Machine-learning estimates, not calculations

[estimated r2SCAN+rVV10] CoSn₂(101) (I4/mcm)/TiGe₂(111) (Fddd): work of separation = 1.83 J/m²
[estimated r2SCAN+rVV10] TaNi₃(001) (Pmmn)/CuSe₂(001) (Pnnm): work of separation = 2.9 J/m²
[estimated r2SCAN+rVV10] CsPbBr₃(010) (Pnma)/LaSeF(101̄0) (P6₃/mmc): work of separation = 0.47 J/m²
[estimated r2SCAN+rVV10] Fd-3m MgCu2(110) on P4/mbm Nb3Si2(110): work of separation = 3.74 J/m²
[estimated r2SCAN+rVV10] AgScO₂(0001) (R3̄m)/CdSe(101̄0) (P6₃mc): work of separation = 1.26 J/m²
[estimated r2SCAN+rVV10] Im-3m Ta(110) on F-43m GaAs(111)B (remark: this method failed a lab check: work of separation): work of separation = 3.12 J/m²
[estimated r2SCAN+rVV10] ScNi₂(110) (Fd3̄m)/ScPd₃(110) (Pm3̄m): work of separation = 4.33 J/m²
[estimated r2SCAN+rVV10] NiAl(110) (Pm3̄m)/ScB₂(0001) (P6/mmm): work of separation = 4.14 J/m²
[estimated r2SCAN+rVV10] NiAs(101̄1) (P6₃/mmc)/Au₂O₃(010) (Fdd2) (remark: this method failed a lab check: work of separation): work of separation = 2.59 J/m²
[estimated r2SCAN+rVV10] SrMg(100) (Pm3̄m)/NaN₃(011̄2) (R3̄m) (remark: this method failed a lab check: work of separation): work of separation = 0.57 J/m²
[estimated r2SCAN+rVV10] P42/mnm TaO2(100) on Imm2 Cu2GeTe3(121): work of separation = 0.95 J/m²
[estimated r2SCAN+rVV10] NbB₂(0001) (P6/mmm)/LaAlO₃(112̄0) (R3̄c) (remark: this method failed a lab check: work of separation): work of separation = 2.04 J/m²
[estimated r2SCAN+rVV10] PdTe₂(0001) (P3̄m1)/GeO₂(100) (P4₂/mnm) (remark: this method failed a lab check: work of separation): work of separation = 0.29 J/m²
[estimated r2SCAN+rVV10] NdBO₃(100) (Pnma)/AlF₃(0001) (R3̄c): work of separation = 1.25 J/m²
[estimated r2SCAN+rVV10] Cr₃Si(100) (Pm3̄n)/YSi₂(101̄0) (P6/mmm): work of separation = 3.48 J/m²
[estimated r2SCAN+rVV10] Pm-3m Ti3AlC(110) on P-43m Cu3VS4(110) (remark: this method failed a lab check: work of separation): work of separation = 3.17 J/m²
[estimated r2SCAN+rVV10] MoB(001) (I4₁/amd)/KGa₃(112) (I4̄m2) (remark: this method failed a lab check: work of separation): work of separation = 2.17 J/m²
[estimated r2SCAN+rVV10] P63/mmc Lu(0001) on P6/mmm YSi2(10-11): work of separation = 2.48 J/m²
[estimated r2SCAN+rVV10] Pm-3m PdCu3(110) on Pm-3m CsCl(110) (remark: this method failed a lab check: work of separation): work of separation = 0.61 J/m²
[estimated r2SCAN+rVV10] Immm CsO(011) on P63/mmc BN(0001): work of separation = 0.21 J/m²
[estimated r2SCAN+rVV10] Zr₂Ni(211) (I4/mcm)/Ca₃PN(100) (Pm3̄m) (remark: this method failed a lab check: work of separation): work of separation = 2.02 J/m²
[estimated r2SCAN+rVV10] CaSb₂O₆(101̄2) (P3̄1m)/TlCl(100) (Pm3̄m): work of separation = 0.49 J/m²
[estimated r2SCAN+rVV10] RhSi(110) (P2₁3)/ZrSe₃(001) (P2₁/m) (remark: this method failed a lab check: work of separation): work of separation = 0.85 J/m²
[estimated r2SCAN+rVV10] PtAl(110) (P2₁3)/BAs(110) (F4̄3m) (remark: this method failed a lab check: work of separation): work of separation = 2.44 J/m²